Output of a DFT surrogate for possibly hypothetical materials

When Cl in the Mo matrix (T = 600 K) is calculated with ML-r²SCAN, the free energy of segregation to grain boundaries is -2.25 eV.
When Se in the Al matrix (T = 650 K) is calculated with ML-r²SCAN, the free energy of segregation to grain boundaries is -0.89 eV.
When B in the Ni matrix (T = 550 K) is calculated with ML-r²SCAN, the free energy of segregation to grain boundaries is -1.63 eV.
We ran ML-r²SCAN on In in the Pt matrix (T = 700 K) and found that its free energy of segregation to grain boundaries is -0.17 eV.